Calculated results with some random noise added

* monoclinic ZrO2, (Cl_O–V_O) defect complex: approximate HSE06 E_bind (isolated defects minus complex) for Cl_O^+ + V_O^0 → (Cl_O–V_O)^+ 0.07 eV
* 4H-SiC, (C_Si–N_C) defect complex: approximate HSE06 E_bind (isolated defects minus complex) for C_Si^0 + N_C^+ + 2 e⁻ → (C_Si–N_C)^- 1.5 eV
* monoclinic HfO2 (space group P2_1/c, no. 14), (Si_Hf–Ta_Hf) defect complex: approximate HSE06 E_bind (isolated defects minus complex) for neutral pair from neutral constituents 0.13 eV
* AlN, (Be_Al–Ga_Al) defect complex: approximate HSE06 E_bind (isolated defects minus complex) for neutral pair from neutral constituents -0.59 eV